Estimates, from a fitted model

Columns: ML-estimated transverse sound velocity [m/s]; ML-estimated thermal conductivity [W/m·K]; ML-estimated Debye temperature θ_D [K]; ML-estimated formation enthalpy [eV/atom]
Y5Si4 = 3356 2.2 370 -0.85
CaSr2Sb2 = 2144 1.7 210 -1.15
NaI2Br3 = 1035 0.53 100 -0.66
Ba0.92Ni4Sb5.91Sn6.09 = 2424 17 270 -0.32
Cr3C0.95N0.05 = 4364 8 650 -0.12
As0.94I3N0.06 = 1159 0.59 110 -0.10
Sr2SnPd2 = 1880 12 210 -0.76
SrOSb = 2222 3.9 240 -2.00
Cs2Si3(SbS5)2 = 1835 0.80 200 -0.86
Hg2MnO4 = 1665 2.3 210 -1.09
SiPdSb = 2503 10 290 -0.35
VClFe = 2553 4.6 300 -0.74
CrSnCu3 = 2449 21 310 0.00
Zn2SnGeAs4 = 2630 5.3 300 -0.23
Zr2Co3Si = 3461 13 450 -0.62
RbLaTe4 = 1699 0.9 170 -1.14